Machine-learning estimates, not calculations

compound & case & method & binding energy of the complex (positive = bound) for neutral pair from neutral constituents [eV] \\
\hline
α-Al2O3 & complex formed by interstitial F and a Be atom occupying an Al lattice site (F_i–Be_Al) & estimated hybrid DFT (HSE06) & 1.38 \\